Estimates, from a fitted model

Q: What is the ML-estimated enthalpy of formation ΔH_f of Al₂.₉₅Th₀.₀₅Pr₅O₁₂?
A: -3.70 eV per atom.